| Compound | Space group | Method | Longitudinal sound speed [km/s] |
|---|---|---|---|
| HAsTeO5 | P21/c | ML-r²SCAN+rVV10 | 3.85 |
| Nb5Cr8Pd9Pt | R3m | ML-DFT-r2SCAN | 5.16 |
| CaLa4Zn33CuPt | Pmmm | ML-DFT-r2SCAN | 4.47 |
| Y3Mg2RuIr2Au | Amm2 | ML-DFT-r2SCAN | 4.19 |
| SbCr2Al20 | P4/mmm | ML-DFT-r2SCAN | 6.82 |
| CaYGaGe | Amm2 | ML-DFT-r2SCAN | 5.12 |
| V5Cr4Ru | C2/m | ML-DFT-r2SCAN | 6.00 |
| La3S2 | R-3c | ML-DFT-r2SCAN | 4.17 |
| InTaTe2 | P-3m1 | ML-r²SCAN+rVV10 | 2.87 |
| Ca4Fe6O12(SO4) | I-43m | ML-DFT-r2SCAN | 5.71 |
| Ga5Au2 | R-3m | ML-DFT-r2SCAN | 3.20 |
| SrAl4O7 | Pmn21 | ML-DFT-r2SCAN | 5.14 |